These calculated values have been blurred a little, so none is exact

Formula  Symmetry  System  Method  Remark  Result
4H-silicon carbide  -  pair made of an arsenic dopant on a silicon site and a vanadium dopant on a silicon site  approximate HSE06  -  Eb for p-type limit, EF = Ev (positive if bound) -0.69 eV
wurtzite GaN  P63mc  As on N's site next to S on N's site  approximate HSE06  -  binding energy of the pair in charge state +2 -0.14 eV
baddeleyite-type HfO2  -  H interstitial next to Nb occupying one Hf site  approximate HSE06  -  binding energy (attraction positive) for Nb_Hf(0) + H_i(+1) → Nb_Hf–H_i(+1) -0.51 eV
crystalline InGaZnO4, with Ga and Zn ordered in rows  -  F_O-F_i complex  approximate HSE06  F_i can rearrange into a lower defect  binding energy (positive if they attract) (Fermi level at the valence band's top) 0.25 eV